Estimated by a model fitted to DFT

surrogate DFT-HSE06 predicts that a vanadium interstitial defect neighboring C-site F in 4H-CSi (remark: shallow levels aren't counted) has a charge-state transition level (+2/+1) referenced to the VBM of 1.52 eV.